In place of calculations or measurements, all entries below give a machine-learned model's estimate of what the named method would yield. Some random noise has been added.

ML-predicted HSE06 puts the defect-pair binding energy (all species neutral, positive for attraction) for the nearest-neighbour pair of O on the S sublattice and a single Br atom replacing S in monolayer MoS2 at about 0.9 eV.
Density functional theory with ML-predicted HSE06 puts the neutral complex binding energy for Mn on the Si sublattice as a nearest neighbour of one H atom in an interstitial position in Si2N2O at about 4.7 eV.
This section concerns θ-Al2O3 with an extra vanadium atom between lattice sites sitting right next to P substituting for O, whose binding energy (drop in energy from two distant neutral defects to one neutral pair) in ML-predicted HSE06 is 4.6 eV.
Evaluating the binding energy for the first-neighbour pair formed by one B atom in an interstitial position and one Co atom in place of a host Ti atom in tetragonal SrTiO3 (remark: all defects neutral) with ML-predicted HSE06 gives 3.9 eV.
We report the ML-predicted HSE06 binding energy (neutral pair relative to its separate neutral parts, positive if bound) for a pair of adjacent defects in wurtzite BeO comprising one Pd atom in an interstitial position and the Si-on-Be substitution as 1.5 eV.
For one C atom in place of a host N atom and substitutional C on the N site in adjacent positions in the bulk hexagonal BN lattice, the ML-predicted HSE06 binding energy (cost of moving the two defects far apart, all species neutral) is 0.77 eV.
System: the nearest-neighbour pair of the Cu interstitial and a single Pt interstitial in rhombohedral LaAlO3; functional: ML-predicted HSE06; pair dissociation energy (energy needed to split the neutral pair into isolated neutral defects): 0.8 eV.
Density functional theory with ML-predicted HSE06 puts the binding energy (drop in energy from two distant neutral defects to one neutral pair) for the Bi_S substitutional defect and the Se_S substitutional defect on neighbouring sites in monolayer MoS2 at about 0.0 eV.
Note on In substituting for Te directly beside a single Li adatom in monolayer MoTe2: pair binding energy (energy of the isolated neutral defects minus that of the neutral pair) with ML-predicted HSE06 is 1.48 eV.
